Estimates for ideal, clean interfaces

## cubic CoSi2(111) grown on cubic MgPd(100)
estimated r2SCAN+rVV10 results
separation work: 3.4 J/m^2

## orthorhombic Pt3Ge2(100) grown on orthorhombic AgCuS(001)
estimated r2SCAN+rVV10 results
remark: this method failed a lab check: work of separation
separation work: 2.1 J/m^2

## CrSi2-type NbGe2(10-10) grown on tetragonal Co2B(101)
estimated r2SCAN+rVV10 results
separation work: 3.7 J/m^2

## body-centered cubic K(100) grown on body-centered cubic Li(100)
estimated r2SCAN+rVV10 results
separation work: 0.4 J/m^2

## face-centered cubic Au(100) grown on orthorhombic ScGe(111)
estimated r2SCAN+rVV10 results
separation work: 2.3 J/m^2

## P4/mbm RbAlF4(111) on R-3m BaGeF6(10-10)
estimated r2SCAN+rVV10 results
separation work: 0.4 J/m^2

## cubic YB12(110) grown on tetragonal CsAuCl3(112)
estimated r2SCAN+rVV10 results
remark: this method failed a lab check: work of separation
separation work: 1.3 J/m^2

## F-43m DyNiSb(100) on I-42d AgGaSe2(101)
estimated r2SCAN+rVV10 results
separation work: 1.7 J/m^2

## orthorhombic IrGe(101) grown on tetragonal Ba2ZnN2(101)
estimated r2SCAN+rVV10 results
remark: this method failed a lab check: work of separation
separation work: 0.9 J/m^2

## hexagonal WSe2(0001) grown on trigonal CaIr2P2(0001)
estimated r2SCAN+rVV10 results
separation work: 0.6 J/m^2

## cubic Ir(111) grown on hexagonal MnTe(0001)
estimated r2SCAN+rVV10 results
remark: this method failed a lab check: work of separation
separation work: 2 J/m^2

## Pm-3m Pd3Sn(100) on Cmcm TiSi2(010)
estimated r2SCAN+rVV10 results
separation work: 4.2 J/m^2

## interface between Zn(0001) and HfN(110)
estimated r2SCAN+rVV10 results
remark: this method has passed no lab check, and failed one on pairs that react
ideal work of separation (W_sep): 2.3 J/m^2

## orthorhombic ScAlO3(110) grown on corundum-type Mg4Nb2O9(0001)
estimated r2SCAN+rVV10 results
separation work: 1.7 J/m^2

## cubic RhSi(100) grown on body-centered cubic Ta(110)
estimated r2SCAN+rVV10 results
separation work: 4.2 J/m^2

## tetragonal Nb5Se4(110) grown on CrB-type TaB(111)
estimated r2SCAN+rVV10 results
separation work: 2.1 J/m^2